Estimates, from a fitted model

Columns: ML-estimated band gap [electron volts]; ML-estimated highest zone-center phonon frequency [cm-1]; ML-estimated thermal conductivity [W/(m K)]; ML-estimated enthalpy of formation [eV per atom]; ML-estimated Debye characteristic temperature [K]
InGaCu₀.₉₅Ag₀.₀₅S₃.₅: 1.95 370 2.03 -0.73 280
CsZr₁.₃₂W₀.₆₈O₆: 3.61 950 1.52 -2.89 340
Ag1.99Te0.4O0.6: 0.59 420 0.463 -0.23 150
Zn5CoO6: 3.26 600 10.6 -1.72 410
Te₀.₄₇CdSe₀.₅₃: 1.44 180 3.29 -0.61 170
Sr0.9LaCuGe0.1Se3: 1.96 210 1.03 -1.72 230
Zn₂C: 1.30 440 13.6 0.15 510
Bi₂Se₂.₇S₀.₃: 0.42 200 0.82 -0.30 180
Gd2MgPdO6: 2.20 660 3.08 -2.74 430
FeBi(SeS₃)₃: 1.23 460 1.29 -0.17 190
Rb2TiCu2S3.88O0.12: 2.18 450 1.20 -1.21 260
In8S2.8Te12.2: 1.09 280 0.65 -0.38 160
NaSnAsSe0.32S3.68: 2.11 400 0.79 -0.60 210
RbLaSnO4: 4.36 670 2.45 -2.66 390
Fe₂.₃₉Ni₀.₀₂Al₀.₃₅S₄: 0.43 450 3.66 -0.65 410
CsGdMgTe3 (Cmcm): 2.47 220 0.77 -1.43 150